Machine-learning estimates, not calculations

## 3C-silicon carbide, diffusion of Si-site Mn via Si vacancies, neutral charge state
surrogate r2SCAN meta-GGA results
migration barrier: 4.79 eV

## InGaAs2 (P-4m2), Ti migration by the interstitial mechanism, ordered zinc-blende, charge 0
ML-predicted r2SCAN meta-GGA results
migration barrier: 0.84 eV

## zinc-blende boron nitride, Ru interstitial migration, neutral charge state
surrogate r2SCAN meta-GGA results
migration barrier: 2.13 eV

## β-gallium oxide, N interstitial migration, 3- charge state
ML-estimated r2SCAN meta-GGA results
migration barrier: 1.41 eV

## aluminum nitride, Pt interstitial migration, 2+ charge state
ML-HSE06 hybrid DFT results
migration barrier: 1.68 eV

## LiTaO3 (R3c), In migration by the interstitial mechanism, rhombohedral, charge +1
ML-predicted r2SCAN meta-GGA results
migration barrier: 1.2 eV

## ordered zinc-blende SiGe, Ba interstitial migration, 2+ charge state
ML-r2SCAN meta-GGA results
migration barrier: 1.46 eV

## rock-salt titanium carbide, diffusion of C-site W via C vacancies
ML-predicted r2SCAN meta-GGA results
migration barrier: 4.56 eV

## α-quartz germanium dioxide, H interstitial migration, 1- charge state
estimated r2SCAN meta-GGA results
migration barrier: 0.77 eV

## zircon-type ZrSiO4, S interstitial migration, neutral charge state
surrogate HSE06 hybrid DFT results
migration barrier: 0.53 eV

## tetragonal zirconia, Al interstitial migration, 1+ charge state
ML-r2SCAN meta-GGA results
migration barrier: 1.74 eV

## zinc oxide, C interstitial migration, 2- charge state
ML-estimated r2SCAN meta-GGA results
migration barrier: 1.4 eV

## LaAlO3 (R-3c), As migration by the interstitial mechanism, rhombohedral, charge -1
ML-estimated r2SCAN meta-GGA results
migration barrier: 0.96 eV

## Ru (P63/mmc), Cu migration by the vacancy mechanism, hcp, on Ru's site, paired with a vacancy of Ru
estimated r2SCAN meta-GGA results
migration barrier: 2.09 eV

## germanium, Ru interstitial migration, 3+ charge state
estimated r2SCAN meta-GGA results
migration barrier: 0.98 eV

## In2O3 (Ia-3), Cr migration by the interstitial mechanism, bixbyite, charge +1
ML-r2SCAN meta-GGA results
migration barrier: 0.81 eV

## orthorhombic disilicon dinitride oxide, C interstitial migration, 4+ charge state
ML-r2SCAN meta-GGA results
migration barrier: 1.72 eV

## Y3Al5O12 (Ia-3d), Cl migration by the vacancy mechanism, garnet, on O's site, paired with a vacancy of O, charge +1
surrogate r2SCAN meta-GGA results
migration barrier: 3.61 eV

## BeO (P63mc), Sb migration by the interstitial mechanism, wurtzite, charge +3
ML-estimated HSE06 hybrid DFT results
migration barrier: 2.73 eV

## silicon, diffusion of Si-site Zn via Si vacancies, 1- charge state
estimated HSE06 hybrid DFT results
migration barrier: 1.36 eV

## WSe2 (P63/mmc), Zr migration by the interstitial mechanism, bulk 2H, charge +2
estimated r2SCAN meta-GGA results
migration barrier: 1.83 eV

## bulk 2H-tungsten disulfide, P interstitial migration, 1+ charge state
estimated HSE06 hybrid DFT results
migration barrier: 1.02 eV

## GaAs (F-43m), C migration by the vacancy mechanism, zinc-blende, on As's site, paired with a vacancy of As, charge 0
ML-predicted r2SCAN meta-GGA results
migration barrier: 2.54 eV

## θ-alumina, diffusion of Al-site Cd via Al vacancies, 4- charge state
ML-HSE06 hybrid DFT results
migration barrier: 2.44 eV

## CaF2 (Fm-3m), Sn migration by the vacancy mechanism, fluorite-type, on Ca's site, paired with a vacancy of Ca, charge 0
ML-predicted r2SCAN meta-GGA results
migration barrier: 2.49 eV

## cadmium telluride, diffusion of Cd-site W via Cd vacancies, 2+ charge state
ML-estimated HSE06 hybrid DFT results
migration barrier: 1.85 eV

## HfO2 (P21/c), C migration by the interstitial mechanism, monoclinic, charge 0
estimated r2SCAN meta-GGA results
migration barrier: 2.06 eV

## GaN (P63mc), Fe migration by the interstitial mechanism, wurtzite, charge +3
surrogate r2SCAN meta-GGA results
migration barrier: 1.49 eV

## cuprite cuprous oxide, Y interstitial migration, 3+ charge state
surrogate HSE06 hybrid DFT results
migration barrier: 0.74 eV

## rutile tin dioxide, Ta interstitial migration, 2+ charge state
ML-r2SCAN meta-GGA results
migration barrier: 1.46 eV

## GaP (F-43m), Zr migration by the interstitial mechanism, zinc-blende, charge +1
surrogate r2SCAN meta-GGA results
migration barrier: 1.91 eV

## InGaZnO4 (P2/m), Fe migration by the interstitial mechanism, ordered crystalline, charge 0
surrogate r2SCAN meta-GGA results
migration barrier: 0.55 eV